## amorphous Y–Lu–Si–O–N (21.9 at.% Y, 13.1 at.% Lu, 7.2 at.% Si, 39.9 at.% O and 17.9 at.% N)
ML-r²SCAN with HSE06's shift results
remark: a learned potential made the glass; this method failed a lab check
predicted band gap energy by the Tauc method: 3.7 eV

## PbPt/ZrO2
ML-r2SCAN results
remark: a learned potential made the glass; this method failed a lab check
effective work function: 4.2 eV

## MgCd2P2 [Pca21]
ML-r²SCAN+rVV10 results
B_0: 66 GPa

## Na3Er2IrS6 [C2/m]
ML-r²SCAN and r²SCAN+rVV10 results
low-frequency dielectric constant: 12

## CrPd4Cu [C2/c], Pd vacancy migration, path: the easiest
ML-r²SCAN on a learned potential's paths results
migration energy: 0.9 eV

## Hf2Ni on Si(001), with segregated Se
ML-r2SCAN results
interface energy per unit area: -0.2 J/m²

## Y2O2(CO3) [C2/c], (001) surface
ML-r2SCAN results
surface energy σ: 1.1 J/m²

## CsSb2I7 [Fmm2]
ML-HSE06 results
electronic part of the relative permittivity (ε_el): 6.3

## ScLa3O6 [P-1], (101) surface
ML-r2SCAN results
surface energy σ: 0.8 J/m²

## Nb2Fe2NiIrGa2 [P-4m2]
ML-r2SCAN results
Drude plasma energy ħΩ_p: 2.6 eV

## Na/InGaP2(110) interface
ML-r2SCAN results
interface energy per unit area: -0.6 J/m²

## KClO2 [P42/ncm]
ML-r²SCAN+rVV10 results
hole effective mass m_p*: 3 mₑ

## Mn4O(PO4)2 [P21/c]
ML-r²SCAN+U results
formation energy: -2.4 eV per atom

## Sr2MgAsP [C2]
ML-r²SCAN+rVV10 results
electron effective mass: 0.4 mₑ

## Hf2CrIn [P4/mmm]
ML-r2SCAN results
predicted band gap E_g: 0.0 eV

## YbPd(110) [Pm-3m] grown on SrMg2N2(0001) [P-3m1]
ML-r²SCAN+rVV10 results
remark: this method failed a lab check
work of separation (WoS): 1.3 J/m²